Surrogate-model predictions

Compound & Space group & System & Method & Remark & Result \\
\hline
zinc-blende GaP & - & Na on Ga's site next to S on P's site & ML-predicted HSE06 & shallow levels aren't counted & transition level above valence band (0/-1) 0.24 eV \\
hexagonal GeO2 & - & nearest-neighbor pair of Zr substituting for Ge and a P_O substitution & estimated HSE06 & shallow levels aren't counted & E(+2/+1) − E_VBM 1.83 eV \\
4H-SiC & - & Zn on C's site next to a vacancy of Si & surrogate HSE06 & - & energy released by the reaction Zn_C(-2) + v_Si(-1) → Zn_C–v_Si(-3) 1.88 eV \\
cassiterite (SnO2) & - & complex of a Ni_Sn substitution and a vacant Sn site & ML-HSE06 & shallow levels aren't counted & ε(-2/-3) referenced to the valence band edge 2.71 eV \\
germanium & - & Te at a Ge site paired with a Zn atom occupying a Ge site & ML-HSE06 & - & binding energy of the neutral pair 2.95 eV \\
monoclinic HfO2 & - & substitutional F on the O sublattice next to La replacing a Hf atom & ML-predicted HSE06 & - & binding energy (positive if they attract) (F_O(+1) + La_Hf(-1) → F_O–La_Hf(0)) 0.56 eV \\
wurtzite GaN & - & extra, interstitial Ga atom next to a N interstitial & ML-HSE06 & - & binding energy (positive if they attract) (between neutral defects) 3.03 eV \\
β-Si3N4 & P63/m & Al on Si's site next to interstitial O & ML-estimated HSE06 & - & binding energy in the neutral charge state 0.73 eV \\
α-quartz SiO2 & P3221 & Fe at a Si site paired with an O_i interstitial & surrogate HSE06 & shallow levels aren't counted & position of the +2/+1 level above the VBM 0.05 eV \\
bulk hexagonal BN & - & Ga_N-Sn_B pair & estimated HSE06 & - & binding energy of the +3 complex 0.79 eV \\
2H-MoS2 & - & Cu_i-Na_i complex & surrogate HSE06 & shallow levels aren't counted & transition level above valence band (+1/0) 0.87 eV \\
zinc-blende ZnSe & - & Te-on-Se substitution next to a single Zr atom replacing Zn & surrogate HSE06 & - & binding energy (positive if they attract) (Fermi level at the conduction band's bottom) 0.29 eV \\